Rough figures, taken from calculations and perturbed at random.

Modelling a-Ti0.50Si0.50/Si contact sample #3 with Si-site Sn in the film (site #4, neighbors 7 × Ti, 3 × Si) with approximate HSE06 with spin–orbit coupling, one finds that the segregation energy with respect to a bulk site is about 1.3 eV.
Property: valence-band offset (film minus the substrate); system: Cmcm Ta3N5(001) on I41/a BaMoO4(101); approximate r2SCAN+rVV10 with HSE06 band edges value: 3.66 eV.
Density functional theory with approximate r2SCAN puts the migration barrier along [0 0 1] for Cl migration by the vacancy mechanism in GeO2 (P3121, α-quartz, on O's site, paired with a vacancy of O, charge +3) (remark: The guest and the vacancy have formal charges of one sign, so they may repel, and be kept together only by the definition) at 2.84 eV.
The valence-band offset (film minus the substrate) for I4/mcm SrS2(112) on R-3 Ba2BiSbO6(11-20), according to approximate r2SCAN+rVV10 with HSE06 band edges, is 1.24 eV.
Evaluating the valence-band offset (film minus the substrate) for F-43m AlP(110) on F-43m GaAs(110) with approximate r2SCAN+rVV10 with HSE06 band edges gives -1.42 eV.
The approximate PBE0 result for the binding energy (isolated defects minus complex) for (Al_{Hf}–Ba_{Hf})^-3 formed from Al_{Hf}^-1 + Ba_{Hf}^-2 of Al_{Hf}-Ba_{Hf} in monoclinic hafnia (P21/c, No. 14) is 0.74 eV.
In approximate r2SCAN+rVV10 with HSE06 band edges, the conduction-band offset (top layer minus the bottom layer) associated with the 2D heterostructure ZrSSe/SiH (remark: unreliable, as it has next to no gap) is about -2.74 eV.
The short answer is that the approximate r2SCAN energy of segregation from the germanium interior to the interface for the GaAs/Ge(110) heterojunction with C replacing an interfacial Ge atom (at a coverage of 0.73 × 10¹⁴ atoms cm⁻²) is about -0.19 eV.
We report the approximate HSE06 binding energy (isolated defects minus complex) for neutral defects for Sc on Ga's site next to interstitial Be in wurtzite GaN (P63mc) as 0.39 eV.
The barrier to migration along the (0 0 1) plane obtained with approximate r2SCAN for Sn interstitial migration in ZnO (zinc(II) oxide) (P63mc, No. 186, wurtzite, charge state +2) is about 0.6 eV.
The φBn obtained with approximate r2SCAN+rVV10 with HSE06 band edges for Fm-3m LaMg3(110) on R-3m B6P(10-11) (remark: this method failed a lab check: a barrier's change between two metals on one substrate) is about 1.23 eV.
We consider Ga in Au at 650 K, for which the approximate r2SCAN ΔE_seg (deepest site) is about -0.72 eV.
We consider P replacing N at the interface between AlN and the GaN(0001) substrate (at a coverage of 2.85 × 10¹⁴ atoms cm⁻²), for which the approximate HSE06 interface segregation energy with respect to a bulk-like site in AlN is about -1.3 eV.
